crystal & space group & method & r2SCAN gap with the coupling [eV] \\
\hline
Zn$_3$Ti$_2$O$_7$ & Cmc2$_1$ & ML-r²SCAN+SOC & 2.8 \\
C$_{22}$H$_{16}$W$_3$N$_{30}$S$_6$ & P$\bar{1}$ & ML-r²SCAN+SOC & 1.3 \\
MgZnBeS$_3$ & Cc & ML-r²SCAN+SOC & 3.9 \\
Cs2TlGa3F12 & R-3m & ML-r²SCAN+SOC & 5.1 \\